Estimates, from a fitted model

ML-estimated stiffness coefficient C33 [GPa]:
Mo5GeB2 is 397
IO3SmTi is 93
Er0.8S0.2 is 99
Ag3Fe9P2O20 is 211
Gd2Ga3Ag3S9 is 96
Mn2.3Li0.7Sn is 124
NaF3 is 54
Nb2S2O11 is 52